1. ThRh2Y2C [#139]: ML-PBEsol + SOC intrinsic resistivity at 300 K 24.3 μΩ·cm
2. BeZnCr12Si4 [#139]: ML-GGA-PBEsol intrinsic resistivity at 300 K 60 μΩ·cm
3. Ca12YMgZnGa [#139]: ML-PBEsol + SOC intrinsic resistivity at 300 K 61 μΩ·cm
4. NiPdRhS4 [#74]: ML-r2SCAN meta-GGA intrinsic resistivity at 300 K 83 μΩ·cm
5. Hf3GaI2 [#194]: ML-r2SCAN meta-GGA intrinsic resistivity at 300 K 65 μΩ·cm
6. Be13B6 [#12]: ML-r2SCAN meta-GGA intrinsic resistivity at 300 K 11.4 μΩ·cm
7. Ta2InCo12P8 [#194]: ML-r2SCAN meta-GGA intrinsic resistivity at 300 K 102 μΩ·cm
8. V3Cr13 [#38]: ML-GGA-PBEsol intrinsic resistivity at 300 K 15.8 μΩ·cm
9. Zr2Be6Si2NiIrW4 [#194]: ML-r2SCAN meta-GGA intrinsic resistivity at 300 K 42.8 μΩ·cm
10. NaMgPdGe [P4/nmm]: ML-r2SCAN meta-GGA intrinsic resistivity at 300 K 19.7 μΩ·cm
11. TiGaB [Cmcm]: ML-r2SCAN meta-GGA intrinsic resistivity at 300 K 17.1 μΩ·cm
12. Al3GaCu2Te8 [#11]: ML-GGA-PBEsol intrinsic resistivity at 300 K 72 μΩ·cm